These calculated values have been blurred a little, so none is exact

Within approximate HSE06 hybrid DFT, Si on Zr's site next to interstitial O in monoclinic ZrO2 [P21/c] is found to have a donor ionization energy (+1/0) of 3.72 eV. Within approximate HSE06 hybrid DFT, a nearest-neighbor N_{O}–Y_{Hf} pair in orthorhombic hafnium oxide HfO2 [Pca2_1, #29] is found to have a charge-state transition level (+2/+1) under the CBM of 4.67 eV. In on Sn's site next to N on O's site in α-SnO [P4/nmm] was studied in approximate HSE06 hybrid DFT, where its charge-state transition level (−1/−2) under the CBM equals 0.25 eV. A nearest-neighbor P_{Ge}–P_{Ge} pair in diamond-cubic Ge was studied in approximate HSE06 hybrid DFT, where its donor ionization energy (+1/0) equals 0.36 eV. Within approximate HSE06 hybrid DFT, a vacancy of O next to interstitial H in bixbyite In2O3 [Ia-3] (remark: the atom fills the vacancy) is found to have a charge-state transition level (+3/+1) under the CBM of 0.62 eV.